Output of a DFT surrogate for known or invented materials.

Formula, Symmetry, Method, Result
ZnBeSe2, Cm, ML-r2SCAN meta-GGA, predicted hydrostatic deformation potential of the lowest direct gap (dE/d ln V) -4.9 eV
Y2CoNi, Amm2, ML-r2SCAN meta-GGA, dip position in the reflection spectrum 498 nm